The numbers that follow are not calculations or measurements: all are machine-learned estimates of what the specified method would give. Some random noise has been added.

We consider the vacancy-dopant cluster BeAl2V in Si (remark: all defects neutral), for which the ML-predicted HSE06 overall binding energy is 3.6 eV.
The ML-predicted HSE06 data give the neutral-interstitial binding energy for an extra Li atom between lattice sites bound to the SbV complex in silicon as about 1.35 eV.
System: Ru on the Si sublattice directly beside substitutional Ru on the Si site in SiGe, ordered as zinc blende (the real alloy is random); functional: ML-predicted HSE06; neutral-state binding energy: about 0.44 eV.
The short answer is that the ML-predicted HSE06 pair dissociation energy (energy needed to split the neutral pair into isolated neutral defects) for one Na atom in an interstitial position with an empty Ge lattice site as its nearest neighbour in SiGe, ordered as zinc blende (the real alloy is random) is 1.07 eV.
Property: pair dissociation energy (energy needed to split the neutral pair into isolated neutral defects); system: interstitial Ta paired with an interstitial Pt atom at nearest-neighbour distance in silicon; ML-predicted HSE06 value: 0.9 eV.
The ML-predicted HSE06 result for the interstitial trapping energy (energy before capture minus energy after, neutral charge states throughout) of the defect in Ge (Fd-3m) made by adding Zn at an interstitial site to a single N4V defect is about 2.11 eV.
Going by ML-predicted HSE06, the binding energy (separated minus paired, all defects neutral) for the Ti_i defect in the first coordination shell of In substituting for Ge in germanium should be about 1.5 eV.
The ML-predicted HSE06 data give the pairwise binding energy for a defect pair in Si with a substitutional Nb atom next to a single Fe interstitial (remark: all defects neutral) as 1.7 eV.
For the nearest-neighbour configuration of substitutional Ga and Te on a host lattice site in silicon, the defect binding energy (pair and separate parts all uncharged, positive means bound) at the ML-predicted HSE06 level of theory is about 2.6 eV.
The binding energy (energy released when two neutral defects form a neutral pair) for one Pt atom in an interstitial position immediately neighbouring one Ag atom in place of a host Ge atom in Ge (Fd-3m), according to ML-predicted HSE06, is 1.7 eV.
For the full dissociation energy (cost of separating the cluster into a vacancy and individual dopants, all neutral) for the ZnSe3V cluster in germanium, the ML-predicted HSE06 value is 7.5 eV.
Estimated defect binding energy (pair and separate parts all uncharged, positive means bound) for silicon containing F occupying one Si site and the Ga-on-Si substitution as nearest neighbours (ML-predicted HSE06): about 1.9 eV.
For a system consisting of one Cl atom in an interstitial position with one Pd atom in an interstitial position as its nearest neighbour in Ge, the ML-predicted HSE06 pair binding energy (energy of the isolated neutral defects minus that of the neutral pair) is 0.71 eV.
With the ML-predicted HSE06 functional, the defect-pair binding energy for Mo on the Ge sublattice paired with a single W interstitial at nearest-neighbour distance in germanium (remark: all defects neutral) works out to 1.98 eV.
For a system consisting of a single TeBV defect in silicon, the ML-predicted HSE06 total binding energy (fully separated minus clustered, neutral charge states throughout) is 3.6 eV.
